Formula, Symmetry, Case, Theory, Result
monoclinic Ca3Hf6ZrMn2P12, P2/m, -, ML-r2SCAN, universal elastic anisotropy index 0.55
hexagonal B4MoW8, P-6m2, -, ML-r2SCAN, E_coh 7.49 eV/atom
orthorhombic ordered Ca0.5Ba0.5F2, Pnma, -, ML-r²SCAN+rVV10, predicted lowest direct bandgap 7.83 eV
Ba2AgTiO6, Fm-3m, neutral O vacancy, ML-r2SCAN, vacancy-induced change in total magnetic moment 0.061 μ_B